Approximate values from a learned model (not simulated directly):

Formula; Functional; Remark; Static dielectric constant
amorphous Bi54Hf23Ba23 oxide; ML-r2SCAN; a learned potential made the glass; 18.6
amorphous Hf64Zr25Lu8Ti3 oxide; ML-r2SCAN; a learned potential made the glass; 20.2
amorphous As85La11P4 oxynitride with 19% N; ML-r2SCAN; a learned potential made the glass; 12.2
amorphous Si71Sc16La13 oxide; ML-r2SCAN; a learned potential made the glass; 7.7
a-Zr₂₀.₈Hf₁₀.₆Ta₁.₇O₆₆.₉; ML-r2SCAN; a learned potential made the glass; 22.4
amorphous silicon-carbon-oxygen-hydrogen (39 at.% Si, 37 at.% C, 4 at.% O and 20 at.% H, mass density 1.943 g cm⁻³); ML-r2SCAN; a learned potential made the glass; 6.94
a-Al₂₀.₄B₁₆Ge₆.₉O₃₂.₈N₂₃.₈; ML-r2SCAN; a learned potential made the glass; 7.9
amorphous Sc42Al28Sn14Te16; ML-r2SCAN; a learned potential made the glass; 17.5
amorphous Hf60Y20Zr20 oxynitride with 47% N; ML-r2SCAN; a learned potential made the glass; 24.5
a-Zr₂₃.₅Si₉Nb₄.₉O₃₃.₈N₂₈.₈; ML-r2SCAN; a learned potential made the glass; 23.3
a-W₁₄.₂B₁₁.₈P₂.₅Ba₂.₅O₆₉; ML-r2SCAN; a learned potential made the glass; 7.6
melt-quenched amorphous Zr0.55Al0.37Ta0.08O1.86; ML-r2SCAN; a learned potential made the glass; 18.0